Estimates, from a fitted model

For each compound: ML-estimated band gap [eV]; ML-estimated Debye temperature θ_D [kelvin]; ML-estimated volume per atom V₀ [Å³]
Zr0.6Sn0.4PbO3: 3.28, 335, 14.2
K2TiCu1.92Ag0.08S4: 2.10, 280, 22
CuBrCl: 1.84, 152, 24
Sr0.05Pb0.95Se: 0.30, 169, 29
Ga0.55In1.45Se3: 2.01, 198, 27
Rb4HgI6: 3.20, 92.9, 45
Ba2InAsWSe7: 1.51, 173, 29
Nb2PS4: 0.77, 361, 18.1
EuHgSe4Sn [Ama2, orthorhombic]: 1.81, 161, 29
Ge0.96Sb0.04: 0.58, 331, 23
ZnLiKSe2: 2.96, 257, 23
La1.2Sr2.484Ba0.216IrO7.35 [R-3m, rhombohedral]: 1.13, 350, 14.7
MgSiGeO5: 6.52, 661, 10.5
Au2Ga2Al2O9: 2.63, 448, 11.1
Tl5Sb2AgTe11: 0.42, 128, 32
ScAgBaSe3: 1.75, 227, 25
MoSe1.1Te0.9 [P63/mmc, hexagonal]: 1.23, 235, 22
Zn3Sb4S9: 1.86, 222, 23
half-Heusler CdLiSb: 0.63, 242, 24
Bi0.45Dy0.55VO4 [I41/amd, tetragonal]: 2.72, 355, 13.9
CuGa0.72Cr0.28O2: 2.70, 452, 11.2
Al5KS8 [Fd-3m]: 3.40, 346, 21
Cs2Ca6HfP2Cl12: 2.66, 230, 29
HgGa2Te3.75O0.25: 1.20, 173, 30
Cr5EuO8: 1.72, 553, 10.5
Mg(AuS)2: 1.99, 181, 19.9
Ag3Tb2CsS5: 2.30, 226, 24
Na4SO5 [I4/m, tetragonal]: 5.11, 456, 12.4
Hg3PO4Br: 2.99, 181, 17.0
GaAs0.9Sb0.1: 1.13, 333, 23
SrV3O14: 2.33, 282, 16.0
Ni0.994As0.006O: 3.81, 596, 9.1